Surrogate-model predictions

Calculations on P21/c Bi2O3(010) on P3121 BaZnO2(10-10) with ML-predicted r2SCAN+rVV10 yield an interface separation energy of 0.82 J m-2.

With ML-predicted r2SCAN+rVV10, we obtain for WSe2 (0001) [P63/mmc] grown on BaSi2O5 (100) [Pnma] an interface separation energy of 0.26 J m-2.

Calculations on P21/m TaS3(10-1) on Cmcm ZrSi2(010) with ML-predicted r2SCAN+rVV10 yield an interface separation energy of 1.99 J m-2.

Calculations on P21/c Ca3WO6(010) on Pnma LaGaO3(100) with ML-predicted r2SCAN+rVV10 yield an interface separation energy of 2.67 J m-2.

With ML-predicted r2SCAN+rVV10, we obtain for Cu3Au (111)/Ta-terminated Ta2B (001) (CuAl2 type) (remark: this method has passed no lab check, and failed one on pairs that react) a work of interfacial separation per unit area of 3.99 J m-2.

With ML-predicted r2SCAN+rVV10, we obtain for Ca (111)/Ta-terminated Ta2N (0001) (ε-Fe2N type) (remark: this method has passed no lab check, and failed one on pairs that react) a work of interfacial separation per unit area of 2.46 J m-2.

With ML-predicted r2SCAN+rVV10, we obtain for Ni3Sn4 (001) [C2/m] grown on ScSe (100) [Fm-3m] an interface separation energy of 1.31 J m-2.

Calculations on Al (111) [Fm-3m] grown on Ni3Si (100) [Pm-3m] with ML-predicted r2SCAN+rVV10 yield an interface separation energy of 4.92 J m-2.

Calculations on P63mc GaN(11-20) on R-3m RbLaO2(10-14) with ML-predicted r2SCAN+rVV10 yield an interface separation energy of 1.54 J m-2.

With ML-predicted r2SCAN+rVV10, we obtain for P63/mmc Pt2B(0001) on Cmcm CrB(111) an interface separation energy of 3.53 J m-2.

Calculations on Ni2Si (001) [Pnma] grown on ScAlO3 (100) [Pnma] with ML-predicted r2SCAN+rVV10 (remark: this method failed a lab check: work of separation) yield an interface separation energy of 1.89 J m-2.

With ML-predicted r2SCAN+rVV10, we obtain for Pm-3m NdHg(111) on P-6m2 LiPd(0001) an interface separation energy of 2.56 J m-2.

With ML-predicted r2SCAN+rVV10, we obtain for Nb5N6 (0001) [P63/mcm] grown on Li2PdO2 (011) [Immm] (remark: this method failed a lab check: work of separation) an interface separation energy of 2.14 J m-2.

Calculations on Hf3Te2 (001) [I4/mmm] grown on NdAlO3 (10-14) [R-3c] with ML-predicted r2SCAN+rVV10 (remark: this method failed a lab check: work of separation) yield an interface separation energy of 0.44 J m-2.

With ML-predicted r2SCAN+rVV10, we obtain for Pt2B (0001) [P63/mmc] grown on SrZnO2 (001) [Pnma] (remark: this method failed a lab check: work of separation) an interface separation energy of 1.69 J m-2.

Calculations on Ti (10-10) [P63/mmc] grown on Co2FeGa (100) [Fm-3m] with ML-predicted r2SCAN+rVV10 yield an interface separation energy of 4.82 J m-2.

With ML-predicted r2SCAN+rVV10, we obtain for Sr2SnS4 (100) [Ama2] grown on HfO2 (001) [P42/nmc] an interface separation energy of 0.59 J m-2.

Calculations on AlF3 (01-12) [R-3c] grown on MgCN2 (01-12) [R-3m] with ML-predicted r2SCAN+rVV10 yield an interface separation energy of 0.86 J m-2.

With ML-predicted r2SCAN+rVV10, we obtain for I4/mcm Mo2B(211) on Pmmn Ag3Sn(100) an interface separation energy of 2.73 J m-2.

Calculations on BaAl2Te4 (100) [P4/nbm] grown on CaCd2Sb2 (10-11) [P-3m1] with ML-predicted r2SCAN+rVV10 yield an interface separation energy of 0.3 J m-2.

Calculations on CuZn (110)/Ga2O3 (010) (β-gallia structure) with ML-predicted r2SCAN+rVV10 (remark: this method failed a lab check: a work of adhesion's change between two substrates) yield a work of interfacial separation per unit area of 1.72 J m-2.

Calculations on TbTe (100) [Fm-3m] grown on LaCuOSe (102) [P4/nmm] with ML-predicted r2SCAN+rVV10 (remark: this method failed a lab check: work of separation) yield an interface separation energy of 0.79 J m-2.

Calculations on PaAs2 (001) [P4/nmm] grown on MnTe (10-10) [P63/mmc] with ML-predicted r2SCAN+rVV10 (remark: this method failed a lab check: work of separation) yield an interface separation energy of 0.66 J m-2.

With ML-predicted r2SCAN+rVV10, we obtain for SnS (100) [Pnma] grown on KMgF3 (100) [Pm-3m] an interface separation energy of 0.33 J m-2.

Calculations on Co2FeAl (110) [Fm-3m] grown on SrMg (100) [Pm-3m] with ML-predicted r2SCAN+rVV10 yield an interface separation energy of 2.19 J m-2.

With ML-predicted r2SCAN+rVV10, we obtain for RuB2 (110) [Pmmn] grown on Ti2GaC (0001) [P63/mmc] an interface separation energy of 5.59 J m-2.

With ML-predicted r2SCAN+rVV10, we obtain for V6Si5 (011) [Ibam] grown on KAuO2 (011) [Pmmm] (remark: this method failed a lab check: work of separation) an interface separation energy of 3.1 J m-2.

With ML-predicted r2SCAN+rVV10, we obtain for PdAs2 (110) [Pa-3] grown on Al (100) [Fm-3m] an interface separation energy of 1.88 J m-2.

With ML-predicted r2SCAN+rVV10, we obtain for Pm-3m Pd3Sn(111) on Fm-3m Ca(110) an interface separation energy of 2.21 J m-2.

With ML-predicted r2SCAN+rVV10, we obtain for C (0001) [P63/mmc] grown on YTaO4 (010) [P2/c] (remark: this method failed a lab check: work of separation) an interface separation energy of 0.31 J m-2.

With ML-predicted r2SCAN+rVV10, we obtain for P4/mmm TaRu(111) on I41/amd Mo2N(100) an interface separation energy of 4.33 J m-2.

With ML-predicted r2SCAN+rVV10, we obtain for PdCoO2 (01-15) [R-3m] grown on MnAs (10-10) [P63/mmc] an interface separation energy of 1.87 J m-2.